| Formula | Symmetry | System | Method | Remark | Result |
|---|---|---|---|---|---|
| melt-quenched amorphous S-Si (12 at.% Si, balance S) | - | - | ML-HSE | a learned potential made the glass | estimated band gap (tail states excluded) 3.4 eV |
| AgZrTeO6 | C2/c | (001) surface | ML-r²SCAN | - | surface energy per unit area 0.6 J m-2 |
| Hf10La6TlSe6Te20 | C2/m | - | ML-r²SCAN | - | modulus of elasticity in shear 14 GPa |
| AgZnP | Pnma | Zn antisite on the Ag site (Zn_Ag), in the growth that favours it most | ML-r2SCAN with HSE06 band edges | further charges may be stable | energy of defect formation with the Fermi level at the gap centre 0.7 eV |
| Be2HgS3 | Fdd2 | - | ML-r2SCAN+rVV10 | - | formation enthalpy -0.8 eV/atom |
| Mg(10-11) (P63/mmc) with a Ni3Sn4(100) (C2/m) overlayer, lattice match 3 | - | - | ML-r2SCAN+rVV10 | this method failed a lab check | interface separation energy 2.4 J m-2 |
| InGaAs (43.75% In)/SiGe (84.375% Ge) heterojunction (substrate: GaAs(001)) | - | - | ML-HSE06 + SOC | this method failed a lab check | VBM of In0.4375Ga0.5625As relative to Si0.15625Ge0.84375 -0.3 eV |
| Ca2Ge3O8 | C2/m | - | ML-r²SCAN | - | isotope-pure κ_ph at T = 300 K, averaged over directions (BTE, r2SCAN) 8 W m-1 K-1 |
| Gd4Ni2Si2Bi | Pnma | (001) facet | ML-r²SCAN | - | surface energy per unit area 0.7 J m-2 |
| melt-quenched amorphous GeSbSe3 | - | - | an ML model of a learned potential | - | mass density ρ_m 4.7 g/cm^3 |
| MnW8Ti | R-3m | - | ML-r²SCAN | - | plasma frequency ω_p 4.4 eV |
| C11H10F2O2 | P-1 | - | ML-r2SCAN+rVV10 | - | formation enthalpy -0.3 eV/atom |
| F2Sc6N5 | R-3m | - | ML-r²SCAN | - | formation enthalpy -2.5 eV/atom |
| LaH2(111) (Fm-3m) with a PdCoO2(0001) (R-3m) overlayer | - | - | ML-r2SCAN+rVV10 | this method failed a lab check | interface separation energy 3.9 J m-2 |
| 1L-ZrNCl in contact with ZrTe2 | - | - | ML-r2SCAN+rVV10 with HSE06 band edges | this method failed a lab check | n-SBH 0.4 eV |
| Sn4YTbB4C2 | Amm2 | (001) facet | ML-r²SCAN | - | work function φ 4.7 eV |
| Ir5Al4Gd6O25 | R3m | - | ML-r²SCAN | - | modulus of elasticity in shear 92 GPa |
| Zr4RuRh | P4/mmm | - | ML-r²SCAN | - | estimated energy band gap 0.0 eV |
| ScBS3 | R-3 | - | ML-r²SCAN | - | effective mass of electrons 1.2 mₑ |
| AlSn on amorphous HfO2 | - | - | ML-r²SCAN | a learned potential made the glass | unrelaxed work of separation 1.5 J m-2 |
| PdMn2 | I4/mmm | (101) facet | ML-r²SCAN | - | work function φ 3.8 eV |
| NbFeO2F4 | Cmmm | - | ML-r2SCAN+U and HSE06 | - | static dielectric constant κ 28 |
| In0.125Al0.4375Ga0.4375As/InP heterojunction (substrate: AlAs0.4375P0.5625(001)) | - | - | ML-HSE06 + SOC | this method failed a lab check | CBM of InP relative to In0.125Al0.4375Ga0.4375As -0.4 eV |
| melt-quenched amorphous silicon tantalum lanthanum oxide (Si0.48Ta0.44La0.08O2.18) | - | - | ML-r²SCAN | a learned potential made the glass | dielectric constant κ (static) 10 |
| CaHf3N | Cmcm | - | ML-r²SCAN | - | estimated energy band gap 0.0 eV |
| MnSrF6 | P-31c | - | ML-HSE | - | electronic part of the relative permittivity (ε_el) 2.3 |
| Ca2Te3O8 | Im-3m | - | ML-HSE | - | estimated energy band gap 4.4 eV |
| U2LiRbS5 | I4/mcm | S-site C (C_S), in the growth that favours it most | ML-r2SCAN+rVV10 with HSE06 band edges | further charges may be stable | energy of defect formation with the Fermi level at the gap centre 3.5 eV |
| Ti3Pt5 on a Si(001) substrate | - | - | ML-r²SCAN | - | interfacial energy per unit area (γ_int) 0.5 J m-2 |
| ThIr5(0001) (P6/mmm)/Ca3V2O8(11-2) (C2/m) | - | - | ML-r2SCAN+rVV10 with HSE06 band edges | this method failed a lab check | n-SBH 0.9 eV |
| In6SmTe12P5O47 | C2/m | (100) facet, from the bulk band edges | ML-HSE | 4f levels left out | ionisation energy 7.3 eV |
| PtSrNd2O6 | P21/c | Nd antisite on the Pt site (Nd_Pt), in the growth that favours it most | ML-r2SCAN with HSE06 band edges | further charges may be stable | energy of defect formation with the Fermi level at the gap centre 1.0 eV |